Estimated by a model fitted to DFT

Within ML-r2SCAN+rVV10, F-43m GaAs(110) on Pm-3m KTaO3(110) is found to have a separation work of 1.1 J/m^2.
the LaMg(110) [Pm$\bar{3}$m]/ZrO$_{2}$(110) [P2$_{1}$/c] interface was studied in ML-r2SCAN+rVV10 (remark: this method failed a lab check: work of separation), where its separation work equals 1.5 J/m^2.
La(111) on SiO2(111) (α-cristobalite structure) was studied in ML-r2SCAN+rVV10 (remark: this method failed a lab check: a work of adhesion's change between two substrates), where its ideal work of separation (W$_{sep}$) equals 1.8 J/m^2.
Within ML-r2SCAN+rVV10, the Pt$_{2}$Si$_{3}$(0001) [P6$_{3}$/mmc]/Na$_{2}$S(111) [Fm$\bar{3}$m] interface (remark: this method failed a lab check: work of separation) is found to have a separation work of 0.7 J/m^2.